Learned estimates of DFT results for possibly hypothetical materials:

| Formula | Symmetry | Method | Interband ε2 (1 eV) |
|---|---|---|---|
| Al5Ga2Cu3Ge (aluminum gallium copper germanide) | I-4 | ML-r2SCAN | 40.1 |
| P2Zn2Al | C2/c | ML-r2SCAN | 3.96 |
| Pt12In3Au | P4/mmm | ML-r2SCAN | 38.5 |
| Sc6RuGa5 | C2/m | ML-r2SCAN | 35.5 |
| SmAu2Si2 (samarium gold silicide) | I4/mmm | ML-r2SCAN | 25.4 |
| Pt3AsSb2 | I4/mmm | ML-r2SCAN | 43.8 |
| CaPd2V intermetallic | Amm2 | ML-r2SCAN | 34.6 |
| Fe4SiS | P4/mcc | ML-r2SCAN | 31.2 |
| CaAgCuAu intermetallic | F-43m | ML-r2SCAN | 33.4 |
| LaSbBr | P21/m | ML-r²SCAN+rVV10 | 5.9 |
| SrCa6InAu8 intermetallic | P4/mmm | ML-r2SCAN | 18.3 |
| Mg2Fe5GaP2 (magnesium iron gallium phosphide) | P4/mbm | ML-r2SCAN | 30.8 |
| Nb2V2W3 intermetallic | C2/m | ML-r2SCAN | 36.4 |
| Pt3InAu2 intermetallic | P4/mmm | ML-r2SCAN | 25.0 |
| Re2CoSb (rhenium cobalt antimonide) | I4/mmm | ML-r2SCAN | 35.1 |
| Zr4ZnSbAs2 | P-6m2 | ML-r2SCAN | 33.8 |